1. Be/amorphous ZrO2 interface, interfacial oxygen 7 nm⁻²: ML-DFT (r2SCAN) (remark: a learned potential made the glass; this method failed a lab check) Φm,eff 3.64 eV
2. amorphous Ca30Y28Co25Zr17 alloy (at.%): ML-DFT (r2SCAN) (remark: a learned potential made the glass) formation energy 0.13 eV atom⁻¹
3. RhP3O9 (P-1): ML-r²SCAN+rVV10 bulk modulus B 48.1 GPa
4. (01-1) Ag8Al7MoF32 surface (P-1): ML-DFT (r2SCAN) γ_surf 0.49 J/m²
5. SiC (R3m), interstitial Li: ML-hybrid DFT (HSE06) (remark: further charges may be stable) (+/0) thermodynamic transition level above the valence band edge 2.75 eV
6. Ca3Mo on amorphous HfO2: ML-DFT (r2SCAN) (remark: a learned potential made the glass) ideal work of separation with unrelaxed surfaces 2.93 J/m²
7. ScTi7Sn2N8 (P3m1): ML-DFT (r2SCAN) bulk resistivity at room temperature 35.1 uOhm cm
8. (101) MgInO(BO3) warwickite surface: ML-DFT (r2SCAN) ionization potential (IP) 6.01 eV
9. ordered Hf0.75Zr0.25Si (Pm): ML-DFT (r2SCAN) shear modulus μ 101 GPa
10. a-SiO2–MgO (88 mol% SiO2, 12 mol% MgO): ML-r²SCAN+rVV10 (remark: a learned potential made the glass) formation energy -2.96 eV atom⁻¹
11. Tb2W3O12 (C2/c): ML-DFT (r2SCAN) (remark: 4f levels left out) predicted bandgap energy 4.28 eV
12. CePd2Sn2 (I4/mmm): ML-DFT (r2SCAN) Drude plasma energy ħΩ_p 4.39 eV
13. (110) Ce4Cu6O19 surface (I23): ML-BEEF-vdW, on RPBE's structures E_ads(O) from BEEF-vdW 2.27 eV
14. Sr5Ge3/diamond (110) metal-semiconductor junction: ML-r²SCAN with HSE06 band edges (remark: this method failed a lab check) Ec − EF at the interface 3.87 eV
15. LiGaTiSiO6 (Cm): ML-DFT (r2SCAN) static dielectric constant 17.0
16. a-SiO2–BaO–Al2O3 (45.5 mol% SiO2, 40.9 mol% BaO, 13.6 mol% Al2O3): ML-r²SCAN+rVV10 (remark: a learned potential made the glass) formation energy -3.21 eV atom⁻¹
17. NiRuSi2 (I4/mmm): ML-r²SCAN, quasi-harmonic to first order direction-averaged linear expansion coefficient αL(300 K) computed with the r2SCAN functional 9.7 ppm/°C
18. ordered Zn0.5Hg0.5S (I-42d), temperature: 300: ML-r²SCAN+rVV10 mean κ_lat at 300 K with no phonon–isotope scattering (r2SCAN phonon BTE) 1.13 W/m-K
19. La3In7 (Cmmm), neutral La vacancy, La-rich: ML-DFT (r2SCAN) energy of formation 2.68 eV
20. Li8N2Te (I4_1md), substitutional Br on the Te site: ML-DD-RSH-CAM (remark: further charges may be stable) (+/0) thermodynamic transition level above the valence band edge 2.85 eV
21. Sc5Te6 (C2/m), neutral Te vacancy, Te-rich: ML-DFT (r2SCAN) energy of formation 3.76 eV
22. NaCo3Si12Pt2 (I41/acd): ML-DFT (r2SCAN) bulk resistivity at room temperature 46.0 uOhm cm
23. Sr2CuSi3 (Fmmm), neutral Si vacancy, Si-rich: ML-DFT (r2SCAN) energy of formation 2.42 eV
24. Pt3GaSi5 (Pmn21), (230) surface: ML-RPBE DFT-RPBE OH adsorption energy -0.99 eV